Surrogate-model predictions

{"compound": "GaAs(111)B grown on KTbS₂(0001)", "method": "ML-predicted r2SCAN+rVV10", "ideal work of separation (W_sep) [J m-2]": 0.7}
{"compound": "MnAl(001) grown on NaCl(100)", "method": "ML-predicted r2SCAN+rVV10", "remark": "this method failed a lab check: work of separation", "ideal work of separation (W_sep) [J m-2]": 0.5}
{"compound": "Fm-3m Co2FeSi(111) on I4/mmm VNi3(001)", "method": "ML-predicted r2SCAN+rVV10", "ideal work of separation (W_sep) [J m-2]": 5}
{"compound": "Ti₆O(0001) grown on BaF₂(111)", "method": "ML-predicted r2SCAN+rVV10", "remark": "this method failed a lab check: work of separation", "ideal work of separation (W_sep) [J m-2]": 1.1}
{"compound": "NbPd₃(101) grown on BaGeO₃(001)", "method": "ML-predicted r2SCAN+rVV10", "remark": "this method failed a lab check: work of separation", "ideal work of separation (W_sep) [J m-2]": 1.9}
{"compound": "Pnnm CrB4(100) on Fm-3m LiF(100)", "method": "ML-predicted r2SCAN+rVV10", "remark": "this method failed a lab check: work of separation", "ideal work of separation (W_sep) [J m-2]": 1.1}
{"compound": "HfSi(210) (FeB type)–La(001) interface", "method": "ML-predicted r2SCAN+rVV10", "remark": "this method has passed no lab check, and failed one on pairs that react", "separation work [J m-2]": 2.4}
{"compound": "Pm-3m KMgH3(110) on Pbam Ca2SnO4(010)", "method": "ML-predicted r2SCAN+rVV10", "ideal work of separation (W_sep) [J m-2]": 1.5}
{"compound": "Rh(110) grown on CaSe(100)", "method": "ML-predicted r2SCAN+rVV10", "remark": "this method failed a lab check: work of separation", "ideal work of separation (W_sep) [J m-2]": 1.5}
{"compound": "Ti₂GaC(0001) grown on YRh₂(110)", "method": "ML-predicted r2SCAN+rVV10", "ideal work of separation (W_sep) [J m-2]": 4.5}
{"compound": "Sn(100) grown on Zr₅Te₆(101̄1)", "method": "ML-predicted r2SCAN+rVV10", "ideal work of separation (W_sep) [J m-2]": 0.8}
{"compound": "Pm-3m TmTl(100) on Cmc21 Ca3Ti2O7(100)", "method": "ML-predicted r2SCAN+rVV10", "remark": "this method failed a lab check: work of separation", "ideal work of separation (W_sep) [J m-2]": 2.2}